CuPd(110) on PdCoO2(01−12) (delafossite structure) by ML-r²SCAN+rVV10 (remark: this method failed a lab check) → work of interfacial separation per unit area 2.16 J m-2
amorphous Nb-O-N (N/(N+O) = 0.24) by ML-r²SCAN with HSE06's shift (remark: a learned potential made the glass; this method failed a lab check) → estimated band gap energy by the Tauc method 3.27 eV
amorphous PSrOx (P:Sr = 54:46) by ML-r²SCAN with HSE06's shift (remark: a learned potential made the glass; this method failed a lab check) → estimated band gap energy by the Tauc method 6.68 eV
amorphous Ge–As–S (5 at.% Ge, 28 at.% As and 67 at.% S) by ML-r²SCAN+D3 (remark: a learned potential made the glass) → estimated band gap E_g excluding band-tail states 2.22 eV
monoclinic BaS₂ (barium disulfide) [No. 15], (111) slab, from the bulk band edges by ML-r²SCAN+rVV10 → ionization potential 4.65 eV
monoclinic KTlEr₄Ta₂Mo₄O₂₄ [No. 5] by ML-PBE0 (remark: without LO-TO splitting) → highest optical phonon frequency at Γ 959 cm-1
GdCu18In8Ga9O36 [P-3m1] by ML-DFT (r2SCAN) → effective mass of a hole (m*_h) 5.5 mₑ
C49 ZrSi₂ (021)/rhombohedral KYS₂ (101̄4), coincidence cell 3 by ML-r²SCAN+rVV10 with HSE06 band edges (remark: this method failed a lab check) → n-SBH 1.04 eV